VNi3 (I4/mmm) was studied in ML-r²SCAN, where its Fermi-surface rms average of vF equals 3.39 ×10⁵ m/s.
PdLa3Au4 (I4/mmm) was studied in ML-r²SCAN, where its Fermi-surface rms average of vF equals 5.01 ×10⁵ m/s.
Within ML-r²SCAN, HfIn₁₅Ni₂Au₆ (I4/mmm, tetragonal) is found to have a Fermi-surface rms average of vF of 7.68 ×10⁵ m/s.
Within ML-r²SCAN, Co₂AlSi (P4/mmm, tetragonal) is found to have a Fermi-surface rms average of vF of 7.34 ×10⁵ m/s.
Within ML-r²SCAN, Be₈ReB₈RhW₄ (R3m, rhombohedral) is found to have a Fermi-surface rms average of vF of 4.94 ×10⁵ m/s.
Within ML-r²SCAN, ErGa₆Ni₃AgRu₄ (I4/mmm, tetragonal) is found to have a Fermi-surface rms average of vF of 4.47 ×10⁵ m/s.
Within ML-r²SCAN, Mg₅Au₅Pd₂ (R3̄m, rhombohedral) is found to have a Fermi-surface rms average of vF of 9.2 ×10⁵ m/s.
Ga₂FeAg₂Rh (P4₂/mnm, tetragonal) was studied in ML-r²SCAN, where its Fermi-surface rms average of vF equals 4.80 ×10⁵ m/s.
MgIn₂Ga₉ (P4/mmm, tetragonal) was studied in ML-r²SCAN, where its Fermi-surface rms average of vF equals 11.9 ×10⁵ m/s.
Within ML-r²SCAN, V₁₁Os (Immm, orthorhombic) is found to have a Fermi-surface rms average of vF of 3.57 ×10⁵ m/s.
LaAlCrGaGe (I4/mmm) was studied in ML-r²SCAN, where its Fermi-surface rms average of vF equals 4.05 ×10⁵ m/s.
Within ML-r²SCAN, Pd₇Nb₄Mg (C2/m, monoclinic) is found to have a Fermi-surface rms average of vF of 3.27 ×10⁵ m/s.
AuCa₃Ni (Pm3̄m, cubic) was studied in ML-r²SCAN, where its Fermi-surface rms average of vF equals 4.95 ×10⁵ m/s.
Ca₂Zn₂Pt (Ibam, orthorhombic) was studied in ML-r²SCAN, where its Fermi-surface rms average of vF equals 4.65 ×10⁵ m/s.
Within ML-r²SCAN, Li2Mg2Ti3In4 (P1) is found to have a Fermi-surface rms average of vF of 2.54 ×10⁵ m/s.
Within ML-r²SCAN, La₂CuBa (P4/mmm, tetragonal) is found to have a Fermi-surface rms average of vF of 3.70 ×10⁵ m/s.